Fe67Ir8P25 amorphous alloy was studied in ML-r²SCAN (remark: a learned potential made the glass), where its density ρ equals 8.1 g/cm3.

a-Ge23Sb15Te62 was studied in ML-r2SCAN+rVV10 (remark: a learned potential made the glass), where its density ρ equals 5.6 g/cm3.

Within ML-r2SCAN+rVV10, a-(HfO2)0.802(Ta2O5)0.132(Al2O3)0.066 (remark: a learned potential made the glass) is found to have a density ρ of 8.6 g/cm3.

Within ML-r²SCAN, Ni66Fe12Co10B12 amorphous alloy (remark: a learned potential made the glass) is found to have a density ρ of 8.5 g/cm3.